Surrogate-model predictions

Formula & Symmetry & System & Method & Remark & Result \\
\hline
monoclinic HfO2 & - & vacancy of Hf next to interstitial O & estimated HSE06 & shallow levels aren't counted & ε(-4/-6) measured down from the conduction band edge 2.27 eV \\
fluorite CaF2 & - & Re on Ca's site next to interstitial Cu & surrogate HSE06 & shallow levels aren't counted & charge transition level (+4/+3) below the conduction band minimum 6.82 eV \\
quartz (SiO2) & P3221 & complex of an empty O lattice site and the Cd_Si substitutional defect at nearest-neighbour separation & ML-estimated HSE06 & shallow levels aren't counted & energy of the +2/+1 transition below the conduction band bottom 7.57 eV \\
alpha-Al2O3 & R-3c & Sr-on-Al substitution immediately neighbouring Cr at an interstitial site & estimated HSE06 & shallow levels aren't counted & +3/+2 thermodynamic level below the CBM 7.85 eV \\
silicon & - & interstitial Mn next to interstitial Na & ML-HSE06 & shallow levels aren't counted & CBM-referenced depth of ε(+1/0) 0.08 eV \\